crystal & symmetry & method & density ρ [g/cm3] \\
\hline
orthorhombic Ca$_7$CrN$_6$ & Pbcn, no. 60 & ML-DFT (r2SCAN) & 3.09 \\
trigonal Gd$_3$Pt$_2$Tl$_4$ & P-3m1, no. 164 & ML-DFT (r2SCAN) & 12.6 \\